According to ML-r²SCAN, the Sn₄As₃/c-BN(110) contact has an interfacial energy of 3.47 J/m2.